At the ML-r2SCAN level, PuLa5N6 (C2/m, no. 12) shows a free-carrier plasma frequency of 1.1 eV.
According to ML-RPBE, K2Ir2Pt2GaSi3(010) surface (C2, no. 5) has a nitrogen adsorption energy calculated with the RPBE functional of 0.7 eV.
At the ML-r2SCAN+rVV10 with HSE06 band edges level, cubic Cs2PtCl6(111) on top of tetragonal AgGaSe2(101) shows a valence-band edge of Cs2PtCl6 above that of AgGaSe2 of -1.9 eV.
According to ML-r2SCAN+U and HSE06, NiPtF6 (R-3) has an ion-clamped dielectric constant of 2.9.
At the ML-r2SCAN level, Ca2Mg3Si2Ni3Rh(11-20) surface (R3m, no. 160) shows an E_surf of 1.2 J/m².
At the ML-r2SCAN+rVV10 level, a-Nb0.57Ti0.26Ge0.17O2.29 (remark: a learned potential made the glass) shows a formation energy of -2.8 eV/atom.
At the ML-r2SCAN+rVV10 level, Mg5In7HgBi (P4mm, no. 99) shows a free-carrier plasma frequency of 6.7 eV.
According to ML-r2SCAN+rVV10, ordered Sn0.75Ge0.25Te (I4/mmm, no. 139) has a free-carrier plasma frequency of 1.5 eV.
At the ML-r2SCAN level, Cd3O2(SO4) (P-1, no. 2) shows a modulus of rigidity of 24 GPa.
At the ML-r2SCAN+rVV10 level, cubic Au(100) grown on hexagonal Ru(0001) (remark: this method failed a lab check) shows an ideal work of separation of 3.5 J/m².
According to ML-RPBE, the (11-20) surface of KCuSe (P63/mmc) has a nitrogen adsorption energy calculated with the RPBE functional of 2.4 eV.
According to ML-HSE06, Te6H10N3O6PZn (P-1) has a predicted energy gap of 2.0 eV.
According to ML-DD-RSH-CAM, Ho_Cd in Cd4MnS5 (I-4, no. 82) (remark: further charges may be stable; 4f levels left out) has a (1+/0) defect level above the top of the valence band of 2.9 eV.
At the ML-r2SCAN level, BeW7C16 (R-3) shows a K_0 of 350 GPa.
According to ML-r2SCAN, PaAu2Sn (P6_3/mmc, no. 194) has a K_0 of 117 GPa.
At the ML-r2SCAN+rVV10 level, double-layer HfSiTe (remark: this method failed a lab check) shows a W_sep of 0.44 J/m².